# Machine-learning estimates for materials that may not exist (not calculations)

With ML-r2SCAN+rVV10 with HSE06 band edges, we obtain for the B-type pentoxide-type tantalum pentoxide (111)/tungsten(110) interface a barrier height Φ_Bn of 0.89 eV. Calculations on melt-quenched amorphous hafnium-indium-selenium (54 at.% Hf, 16 at.% In and 30 at.% Se) with ML-r2SCAN+rVV10 (remark: a learned potential made the glass) yield a tensile modulus of 81 GPa. With ML-r2SCAN with hybrid band edges, we obtain for amorphous Y0.6Al0.4O1.5 on monolayer WSe2 (remark: a learned potential made the glass; this method failed a lab check) a conduction band offset (barrier for electrons) of 2.44 eV. With ML-r2SCAN+rVV10, we obtain for Sc3SnTe2 (C2/m) (remark: without LO-TO splitting) a highest Γ-point phonon frequency of 233 cm⁻¹. Calculations on hexagonal NbMnB4 (No. 191) with ML-DFT-r2SCAN yield a bulk resistivity at room temperature of 17.6 μΩ cm. Calculations on SrLa2In2 (P4/mbm) with ML-DFT-r2SCAN yield a bulk modulus K of 38.1 GPa. Calculations on triclinic KLiMg6MnZnAg4 (No. 1) with ML-DFT-r2SCAN yield a bulk resistivity at room temperature of 22.0 μΩ cm. Calculations on Nb6C5 deposited on silicon(110), with segregated Au with ML-DFT-r2SCAN yield an interfacial energy σ of 0.89 J m⁻². With ML-DFT-HSE06, we obtain for a nickel dopant on a niobium site (Ni_{Nb}) in monoclinic Na9Nb5Ag6Te8S12 (No. 11) (remark: further charges may be stable) a (0/-) charge transition level above the VBM of 0.39 eV. With ML-r2SCAN+U, we obtain for CoFe3Tl3HfO12 (P63mc) an E_f of -1.60 eV per atom. Calculations on a carbon dopant on an arsenic site (C_{As}) in tetragonal GaAlAs2 (No. 122) with ML-r2SCAN with HSE06 band edges (remark: further charges may be stable) yield a (0/-) charge transition level above the VBM of 0.03 eV. With ML-DFT-r2SCAN, we obtain for tetragonal Ca7Pd4Sn13 (No. 83) a bulk resistivity at room temperature of 64 μΩ cm. Calculations on AuNb7O19 (P-6c2) with ML-DFT-r2SCAN yield a static relative permittivity of 59.4. Calculations on Co2FeSi(100) on a titanium nitride (100) substrate with ML-r2SCAN+rVV10 (remark: this method failed a lab check) yield an interfacial work of separation of 3.86 J m⁻². With ML-DFT-HSE06, we obtain for the (20-1) surface of CuZn2O3 (C2/m) (from the bulk band edges) a VBM depth below vacuum of 5.95 eV. Calculations on the interface of In0.5Al0.3125Ga0.1875As with Hg0.25Zn0.375Cd0.1875Mg0.1875Se grown on In0.3125Al0.6875As(110) with ML-HSE06 + SOC (remark: this method failed a lab check) yield a valence-band edge of In0.5Al0.3125Ga0.1875As above that of Hg0.25Zn0.375Cd0.1875Mg0.1875Se of 0.64 eV.